Calculated results with some random noise added

α-quartz SiO2, Mg at a site normally held by Si with a single Ge atom replacing Si as its nearest neighbour by approximate HSE06 => binding energy when E_F lies at the conduction band's bottom -0.74 eV
diamond cubic Si [Fd-3m], Al on Si's site next to As on Si's site by approximate HSE06 => binding energy (positive if they attract) (between neutral defects) 1.89 eV
wurtzite GaN [P63mc], nearest-neighbor pair of a V_N vacancy and an Al atom occupying a Ga site by approximate HSE06 => fixed-charge binding energy (q = +1) -0.65 eV
HfO2 [Pca21], nearest-neighbor pair of the O vacancy and substitutional C on the O sublattice by approximate HSE06 => fixed-charge binding energy (q = -2) 0.42 eV
hafnon, HfSiO4, O vacancy paired with the Si monovacancy at nearest-neighbour distance by approximate HSE06 (remark: the host may rearrange around v_O–v_Si(+1); v_O–v_Si can rearrange into a lower defect; v_Si can rearrange into a lower defect) => binding energy for v_O(+2) + v_Si(-1) → v_O–v_Si(+1) 4.23 eV
beta-Ga2O3 [C2/m], single Zn atom replacing Ga adjacent to Ti on the Ga sublattice by approximate HSE06 => reaction energy gain for Ti_Ga(0) + Zn_Ga(-1) → Ti_Ga–Zn_Ga(-1) -0.17 eV
bixbyite In2O3, Mo in place of one In atom paired with Zr on the In site by approximate HSE06 => binding energy with pair and constituents neutral -0.13 eV
zinc-blende GaAs [F-43m], Be_Ga substitutional defect and a single Se atom replacing As on neighbouring sites by approximate HSE06 => binding energy of the 0 complex -0.05 eV
wurtzite AlN [P63mc], nearest-neighbour configuration of a vacancy left by a missing Al atom and H at an interstitial site by approximate HSE06 (remark: v_Al can rearrange into a lower defect) => charge-conserving binding energy for v_Al(0) + H_i(+1) → v_Al–H_i(+1) 2.96 eV
monoclinic ZrO2 [P21/c], vacancy left by a missing O atom next to the O monovacancy by approximate HSE06 => binding energy for E_F pinned at mid-gap -0.64 eV
germanium, 1NN complex of a vacant Ge site with one F atom in an interstitial position by approximate HSE06 => binding energy (attraction positive) for v_Ge(0) + F_i(-1) → v_Ge–F_i(-1) 1.59 eV
crystalline InGaZnO4, with Ga and Zn ordered in rows, W_In-H_i pair by approximate HSE06 => charge-conserving binding energy for W_In(+2) + H_i(+1) → W_In–H_i(+3) -0.76 eV